crystal & functional & remark & work of separation [J/m²] \\
\hline
V₂MoO₈(010) covered by IrGe(101) & ML-r2SCAN+rVV10 & this method failed a lab check & 1.5 \\
YOF(01-12) covered by NaAlF₄(010) & ML-r2SCAN+rVV10 & this method failed a lab check & 0.5 \\
Ba₂ZnN₂(001) covered by PrHg(100) & ML-r2SCAN+rVV10 & this method failed a lab check & 1.5 \\
P4/mbm Nb3B2(100) on Cmcm CaTi2O4(001) & ML-r2SCAN+rVV10 & this method failed a lab check & 2.8 \\
Ti₂AlC(0001) covered by PbSe(100) & ML-r2SCAN+rVV10 & this method failed a lab check & 3.1 \\
KSmS₂(10-14) covered by Zr₂Si(101) & ML-r2SCAN+rVV10 & this method failed a lab check & 1.2 \\
I4mm BaSrTi2O6(110) [perovskite (100)] on F-43m BeSe(110) & ML-r2SCAN+rVV10 & this method failed a lab check & 0.7 \\
Co₂MnSi(110) covered by Ge(110) & ML-r2SCAN+rVV10 & this method failed a lab check & 3.1 \\